ML-r2SCAN+rVV10 predicts that SrTl2PdBr7 (P-31m) has an estimated bandgap energy of 0.19 eV.
ML-r2SCAN+rVV10 predicts that silver(001) deposited on yttrium monosilicide (111) (CrB structure) (remark: this method failed a lab check) has an ideal work of separation of 1.89 J/m².
ML-r2SCAN predicts that the (100) facet of Eu1 Rh1 Zn3 (No. 107) has a workfunction of 3.60 eV.
ML-r2SCAN+rVV10 gives F2 Fr1 H1 (No. 15) an estimated bandgap energy of 6.78 eV.
ML-HSE06+SOC gives AlAs/ZnSe0.875Te0.125 on Zn0.6875Cd0.3125Se(001) (remark: this method failed a lab check) a ΔEv (AlAs relative to ZnSe0.875Te0.125) of 0.26 eV.
ML-r2SCAN gives glassy FeWBP (atomic ratio Fe:W:B:P = 82:5:6:7) (remark: a learned potential made the glass) a ΔEf of 0.07 eV per atom.
ML-r2SCAN with HSE06's shift gives amorphous Zr67La24Mo9 oxide (remark: a learned potential made the glass; this method failed a lab check) an estimated Tauc band gap of 4.24 eV.
an ML model of a learned potential predicts that Sr–Al–Si–O glass (24 at.% Sr, 13.5 at.% Al, 6.1 at.% Si and 56.4 at.% O) has a mass density ρm of 3.77 g/cm^3.
ML-HSE06+SOC gives the In0.375Al0.5625Ga0.0625N/In0.125Al0.1875Ga0.6875N interface grown on ZnO(10−10) (remark: this method failed a lab check) a ΔEv (In0.375Al0.5625Ga0.0625N relative to In0.125Al0.1875Ga0.6875N) of -0.05 eV.
ML-r2SCAN predicts that a dilute Zn solute in Rh (Fm-3m) has a heat of solution ΔH_sol from the pure element of -0.59 eV.
an ML model of a learned potential predicts that Al–Si–Ta–O glass (15.9 at.% Al, 15.5 at.% Si, 3.9 at.% Ta and 64.7 at.% O) has a mass density ρm of 3.07 g/cm^3.
ML-r2SCAN+rVV10 gives Ta–Ti–O glass (23.8 at.% Ta, 5.6 at.% Ti and 70.6 at.% O) (remark: a learned potential made the glass) a material density of 6.99 g/cm^3.
ML-HSE06 gives the (10-2) facet of As1 Os1 Te1 (No. 14) (from the bulk band edges) an ionisation energy of 5.24 eV.
ML-r2SCAN predicts that amorphous Ni64B27Si9 (remark: a learned potential made the glass) has a ΔEf of -0.22 eV per atom.
ML-r2SCAN+rVV10 gives Ag12 Pt5 Te10 Y18 (No. 218) a shear modulus of 30.6 GPa.
ML-r2SCAN predicts that C1 Ge7 La5 Ni2 (No. 25) has an E_f of -0.78 eV per atom.
ML-r2SCAN+rVV10 gives thallium(0001) deposited on yttrium oxyfluoride (0001) (rhombohedral oxyfluoride structure) (remark: this method failed a lab check) an ideal work of separation of 0.32 J/m².
ML-r2SCAN+rVV10 predicts that platinum disulfide monolayer contacted by cobalt disilicide (110) has an unrelaxed work of adhesion of 1.09 J/m².
ML-r2SCAN+rVV10 predicts that the calcium titanate (010) (Pnma)/copper(100) (Fm-3m) interface, lattice match 3 (remark: this method failed a lab check) has an ideal work of separation of 1.45 J/m².
ML-r2SCAN predicts that CsTaO3 (Fd-3m) has an E_f of -2.86 eV per atom.
ML-r2SCAN+rVV10 predicts that the (0001) facet of La2 Sb1 (No. 164) has a workfunction of 2.82 eV.
ML-HSE06 gives the (103) surface of FrCa2Ta3O10 (P4/mmm) (from the bulk band edges) an ionisation energy of 7.07 eV.
ML-r2SCAN predicts that Al1 Ni5 Si2 (No. 71) has a compression modulus of 195 GPa.
ML-r2SCAN gives Al2 O9 Tl4 (No. 150) (temperature: 300) a direction-averaged phonon thermal conductivity of the isotopically pure crystal at room temperature from the Boltzmann transport equation with r2SCAN of 2.39 W/mK.